Properties predicted by machine learning for real and hypothetical materials.

* Ru₃Pt₈Rh₄W [No. 65]: ML-r²SCAN formation energy from the elements -0.09 eV atom⁻¹
* MgGa₂W₃Se₁₂S₂ [No. 166]: ML-r²SCAN+rVV10, without spin-orbit coupling, over all directions electron band mass 0.62 mₑ
* amorphous Mo87Ge13 oxide: ML-r²SCAN+rVV10 (remark: a learned potential made the glass) formation energy E_f -2.18 eV atom⁻¹
* amorphous Ga₂₃S₅₂Te₂₅: ML-r²SCAN+D3 (remark: a learned potential made the glass) energy of formation -0.33 eV atom⁻¹
* C₂₁H₁₄O₂S [No. 4]: ML-r²SCAN hole effective mass mh* 9.0 mₑ
* GaTe monolayer contacted by CoSi₂(111): ML-r²SCAN+rVV10 with HSE06 band edges (remark: this method failed a lab check) n-type Schottky barrier 1.27 eV
* amorphous Sb₂₇Ge₄Te₅₈Se₁₁: ML-r²SCAN with HSE06's shift (remark: a learned potential made the glass; this method failed a lab check) predicted Tauc gap 0.65 eV
* amorphous 44.4HfO₂–44.4ZrO₂–11.1Al₂O₃ (mol%): ML-r²SCAN (remark: a learned potential made the glass) εs 19.1
* Sc₂Mo (101̄2) [No. 191]: ML-LDA work function Φ 3.43 eV
* Tm₂FePdPb (0001) [No. 164]: ML-BEEF-vdW, on RPBE's structures BEEF-vdW oxygen adsorption energy E_ads -2.53 eV
* amorphous Si₄₂Sb₁₇Ta₄₁: ML-r²SCAN with HSE06's shift (remark: a learned potential made the glass; this method failed a lab check) predicted Tauc gap 2.23 eV
* Hg₂AuAlTe₄ (101) [No. 121]: ML-r²SCAN+rVV10 surface formation energy 0.31 J/m2
* amorphous 82B₂O₃–18Na₂O (mol%): ML-r²SCAN (remark: a learned potential made the glass) εs 4.73
* Ni3RuSi4 [Pm]: ML-r²SCAN intrinsic resistivity at 300 K 24.7 μΩ cm
* Ca₂Sn₃Sb₃As₇ [No. 164]: ML-r²SCAN formation energy from the elements -0.38 eV atom⁻¹
* Al(100) on SrMg₂P₂(101̄1) [P3̄m1], coincidence cell 3: ML-r²SCAN+rVV10 with HSE06 band edges (remark: this method failed a lab check) n-type Schottky barrier 0.80 eV
* YHf₂NiAu₂Al₃ [No. 38]: ML-r²SCAN ωp 3.06 eV
* amorphous 46Al₂O₃–39.4HfO₂–14.6SrO (mol%): ML-r²SCAN with HSE06's shift (remark: a learned potential made the glass; this method failed a lab check) predicted Tauc gap 5.83 eV
* Gd₂(HSO₃)₃·H₂O [No. 15]: ML-HSE predicted E_gap 5.42 eV
* Pm-3m YPd3(100) on P-4m2 AlInAs2(112) [zincblende (110)], fit 2: ML-r²SCAN+rVV10 with HSE06 band edges (remark: this method failed a lab check) n-type Schottky barrier 0.71 eV
* β-Al0.75In0.5Ga0.75O3/β-Al1.25In0.5Ga0.25O3 on β-Al0.75Ga1.25O3(−201): an ML model of a dielectric-dependent hybrid + SOC (remark: this method failed a lab check) CBO (β-Al₁.₂₅In₀.₅Ga₀.₂₅O₃ − β-Al₀.₇₅In₀.₅Ga₀.₇₅O₃) 0.45 eV
* Mg₇ZnTe₂Se₆ [No. 142]: ML-r²SCAN low-frequency dielectric constant 13.0
* Pd₃Hf/amorphous HfO₂ interface: ML-r²SCAN (remark: a learned potential made the glass; this method failed a lab check) eWF 4.18 eV
* Ta₂C(0001) on Cu₂CdSnTe₄(101), coincidence cell 3: ML-r²SCAN+rVV10 with HSE06 band edges (remark: this method failed a lab check) n-type Schottky barrier 0.19 eV
* IrSi deposited on Ga₂AsSb(110): ML-r²SCAN with HSE06 band edges (remark: this method failed a lab check) n-type Schottky barrier 0.11 eV
* Si9O17Po [P21]: ML-HSE predicted E_gap 4.13 eV
* amorphous La₀.₉Ta₀.₁O₁.₆/GaN stack: ML-r²SCAN with hybrid band edges (remark: a learned potential made the glass; this method failed a lab check) CBO (La₀.₉Ta₀.₁O₁.₆ − GaN) 1.82 eV
* GaAs/GaP, strained to AlP₀.₆₈₇₅Sb₀.₃₁₂₅ (001): ML-HSE06 + SOC (remark: this method failed a lab check) CBO (GaP − GaAs) 0.04 eV
* BiYS3 [C2/m], (100) surface: ML-r²SCAN+rVV10 ionisation energy 5.72 eV
* MoO₃(100) on top of HfPdSn(110): ML-r²SCAN+rVV10 (remark: this method failed a lab check) work per unit area to separate the interface into two free surfaces 2.15 J/m2
* Sr₃Ca₃B₃AsO₉ [No. 13]: ML-r²SCAN hole effective mass mh* 1.98 mₑ
* Bi₆UO₁₂ [No. 96]: ML-HSE predicted E_gap 3.37 eV